Approximate values: calculated results with some random noise added.

Estimated (+1/0) thermodynamic transition level above the valence band edge for hydrogen in an interstitial position (H$_{i}$) in 2H-molybdenum(IV) sulfide (No. 194) (approximate HSE06): about 1.20 eV.
Approximate r2SCAN puts the (+2/+1) thermodynamic transition level above the valence band edge for the aluminum–vacancy complex (Al$_{Si}$–V$_{O}$) in zirconium orthosilicate (ZrSiO$_4$) (No. 141) at about 0.0 eV.
Question: For substitutional Be on the Al or In site at the In$_{0.5}$Al$_{0.5}$As/InP(001) heterointerface (0.72×10¹⁴ cm⁻²), what is the ΔE$_{seg}$ (InP bulk → interface) in approximate r2SCAN? Answer: about -0.04 eV.
At the approximate r2SCAN+rVV10 with HSE06 band edges level, the E$_c$(arsenene) - E$_c$(In$_2$Se$_3$-oct) for arsenene on In2Se3-oct is about 1.19 eV.
Our approximate HSE06 estimate of the metastable (−1/−2) thermodynamic transition level below the conduction band edge for the calcium–indium complex (Ca$_{Hf}$–In$_{Hf}$) in monoclinic hafnium dioxide (remark: the host may rearrange around Ca_Hf–In_Hf(-1)) is about 3.60 eV.
The approximate HSE06 value of the (+5/+3) thermodynamic transition level above the valence band edge for C on O's site next to interstitial H in monoclinic ZrO2 (P21/c) (remark: C_O–H_i(+5) may not be converged) is 1.87 eV.
For In0.4375Ga0.5625As0.8125P0.1875/In0.625Ga0.375P on GaAs(001), the approximate HSE06 with spin–orbit coupling E$_c$(In$_{0.625}$Ga$_{0.375}$P) - E$_c$(In$_{0.4375}$Ga$_{0.5625}$As$_{0.8125}$P$_{0.1875}$) is 0.12 eV.
We consider a MoZr/a-SiO$_2$ stack (remark: a learned potential made the glass), for which the approximate r2SCAN W$_{sep}$ (unrelaxed) is 2.1 J/m2.
Next is P for Si in plane 4 (site 2, with 4 Si as neighbours) at a contact of amorphous Co0.50Si0.50 on Si, sample 1, where approximate r2SCAN (VASP, relaxed) puts the impurity segregation energy from the bulk at about -0.6 eV.
Going by approximate r2SCAN, the lowest energy found relative to the nearest-neighbour configuration for defects 3.23 Å apart in charge state +1 for N on O's site next to Sn on Zn's site in wurtzite ZnO (P63mc) should be 0.37 eV.
In the approximate HSE06 description of the carbon–zirconium complex (C$_{O}$–Zr$_{Al}$) in alpha-aluminium oxide, the donor ionization energy (+1/0) is about 5.05 eV.
For the cadmium–oxygen complex (Cd$_{Ga}$–O$_{P}$) in zinc-blende gallium(III) phosphide, we find the approximate HSE06 metastable (−1/−2) thermodynamic transition level above the valence band edge to be 1.77 eV.
With exchange and correlation described by approximate HSE06, the migration barrier E$_m$ in the [0 0 1] direction for diffusion of interstitial nitrogen in germanium oxide (GeO$_2$) (No. 152, α-quartz, 3+ charge state) is about 0.58 eV.
